Estimates for ideal, clean interfaces

Formula	Method	Remark	Result
Pmmn Cu3Al(001) on Fm-3m Cu(100)	ML-predicted r2SCAN+rVV10	-	work of interfacial separation 3.27 J m⁻²
RuP$_2$(010)/NaNO$_3$(0001)	ML-predicted r2SCAN+rVV10	-	work of interfacial separation 1.35 J m⁻²
hexagonal C(0001)/OsAs$_2$(010)	ML-predicted r2SCAN+rVV10	this method failed a lab check: work of separation	work of interfacial separation 0.38 J m⁻²
Sn(101)/CaCO$_3$(0001)	ML-predicted r2SCAN+rVV10	this method failed a lab check: work of separation	work of interfacial separation 0.36 J m⁻²
Cr$_3$Si(100)/NbIr$_3$(100)	ML-predicted r2SCAN+rVV10	-	work of interfacial separation 5.22 J m⁻²
P-4m2 AlInP2(112) [zincblende (110)] on P63/mmc YSF(10-10)	ML-predicted r2SCAN+rVV10	-	work of interfacial separation 0.82 J m⁻²
Fe$_3$Si(111)/ScRh$_3$(111)	ML-predicted r2SCAN+rVV10	-	work of interfacial separation 4.08 J m⁻²
P63/mmc Be(0001) on Pnma YCuS2(001)	ML-predicted r2SCAN+rVV10	this method failed a lab check: work of separation	work of interfacial separation 0.64 J m⁻²
Au(111)/C-ended W$_2$C(110) (ζ-Fe2N type)	ML-predicted r2SCAN+rVV10	this method has passed no lab check, and failed one on pairs that react	work of separation (WoS) 2.29 J m⁻²
HgIn(01-12)/LiZn(110)	ML-predicted r2SCAN+rVV10	-	work of interfacial separation 1.56 J m⁻²
K(110) on ThO2(110) (fluorite structure)	ML-predicted r2SCAN+rVV10	this method failed a lab check: a work of adhesion's change between two substrates	work of separation (WoS) 0.55 J m⁻²
WB$_2$(0001)/Ni(111)	ML-predicted r2SCAN+rVV10	-	work of interfacial separation 5.44 J m⁻²
PrOI(001)/NaCl(100)	ML-predicted r2SCAN+rVV10	-	work of interfacial separation 0.23 J m⁻²
PbTe(100)/In$_2$Si$_2$O$_7$(010)	ML-predicted r2SCAN+rVV10	-	work of interfacial separation 0.92 J m⁻²
Ni$_3$Se$_2$(10-11)/CaGa$_4$O$_7$(100)	ML-predicted r2SCAN+rVV10	this method failed a lab check: work of separation	work of interfacial separation 0.92 J m⁻²
Sc(0001)/B-ended Mo$_2$B(001) (CuAl2 type)	ML-predicted r2SCAN+rVV10	this method has passed no lab check, and failed one on pairs that react	work of separation (WoS) 4.2 J m⁻²
Cd(0001)/YVO$_4$(110) (zircon type)	ML-predicted r2SCAN+rVV10	this method failed a lab check: a work of adhesion's change between two substrates	work of separation (WoS) 0.47 J m⁻²
HfO$_2$(010) (Pbca)/CdP$_2$(010)	ML-predicted r2SCAN+rVV10	-	work of interfacial separation 0.71 J m⁻²
YZn(110)/Cu$_2$O(110)	ML-predicted r2SCAN+rVV10	this method failed a lab check: work of separation	work of interfacial separation 2.9 J m⁻²
RbLaS2 (10-14)/NiBr2 (0001) junction	ML-predicted r2SCAN+rVV10	-	work of interfacial separation 0.32 J m⁻²
P6/mmm TaB2(0001) on P21/c ZnAs2(010)	ML-predicted r2SCAN+rVV10	this method failed a lab check: work of separation	work of interfacial separation 2.76 J m⁻²
rock-salt NbN(100)/tetragonal YSi$_2$(103)	ML-predicted r2SCAN+rVV10	-	work of interfacial separation 1.29 J m⁻²
Hf$_3$AlN(001)/V$_2$AlC(10-10)	ML-predicted r2SCAN+rVV10	-	work of interfacial separation 2.61 J m⁻²
PrH$_2$(111)/GaAs(111)B	ML-predicted r2SCAN+rVV10	this method failed a lab check: work of separation	work of interfacial separation 1.65 J m⁻²